Estimates for ideal, clean interfaces

Within ML-estimated r2SCAN+rVV10, the cubic RuAl (111)/orthorhombic ZrGe2 (001) interface is found to have an interface separation energy of 3.75 J/m².